| Crystal | Space group | Case | Theory | Remark | Result |
|---|---|---|---|---|---|
| Y$_{x}$Bi$_{1-x}$ScO$_{3}$ (x = 0.5)–KNb$_{x}$Sb$_{1-x}$O$_{3}$ (x = 0.5) heterointerface on KTa$_{0.25}$Nb$_{0.75}$O$_{3}$(001) | - | - | an ML model of a dielectric-dependent hybrid with spin–orbit coupling | this method failed a lab check | valence band step from the second layer to the first layer 1.2 eV |
| Mn-Co-Zn compound MnCoZn$_{2}$ | I4/mmm | - | ML-r2SCAN meta-GGA | - | ρ(300 K) 9 μΩ-cm |
| nickel zinc germanide (NiZnGe) | F$\bar{4}$3m | - | ML-r²SCAN+rVV10 | - | shear elastic modulus 35 GPa |
| Zr$_{2}$SiAsSe$_{2}$ | P2$_{1}$/m | - | ML-r2SCAN meta-GGA | - | estimated band gap E$_{g}$ 0.0 eV |
| (100)-oriented SmNaGeO$_{4}$ surface | Pnma | - | ML-r2SCAN meta-GGA | 4f levels left out | IP 5.0 eV |
| amorphous Si53Hf47 oxide | - | - | ML-r²SCAN+rVV10 | a learned potential made the glass | energy of formation ΔE$_{f}$ -3.3 eV per atom |
| amorphous Ge29In21Sn5Te45 | - | - | ML-r²SCAN with HSE06's shift | a learned potential made the glass; this method failed a lab check | estimated Tauc optical gap 0.3 eV |
| (0001)-oriented Sc$_{2}$SiI$_{2}$ surface | P$\bar{3}$m1 | - | ML-r2SCAN meta-GGA | - | IP 4.6 eV |
| Li3Ga3Sb2S2Br2 | P3121 | - | ML-r2SCAN meta-GGA | - | electronic contribution to the dielectric constant from r2SCAN 6.2 |
| amorphous Sb$_{18}$Se$_{25}$Si$_{11}$Te$_{46}$ | - | - | an ML model of a learned potential | - | mass per unit volume 4.9 g/cc |
| Ag(100)/ML MoSe$_{2}$ | - | - | ML-r²SCAN+rVV10 with HSE06 band edges | this method failed a lab check | Schottky barrier height for electrons 0.5 eV |
| Co-Ru-Rh compound Co$_{3}$RuRh$_{2}$ | R32 | (10$\bar{1}$0) facet | an ML model of the study of adsorption in HSE06+D4 (starting from r²SCAN's structures) | - | HSE06-D4 adsorption energy of CO -2.2 eV |